Surrogate-model predictions

Im-3m W (111)/P-3m1 AgScSe$_{2}$ (0001) interface | ML-r²SCAN+rVV10 (remark: this method failed a lab check: work of separation) | W$_{sep}$ 2.14 J m⁻²
Ibam Ba$_{2}$ZnAs$_{2}$ (010)/P4$_{2}$/mnm MgH$_{2}$ (110) interface | ML-r²SCAN+rVV10 | W$_{sep}$ 0.51 J m⁻²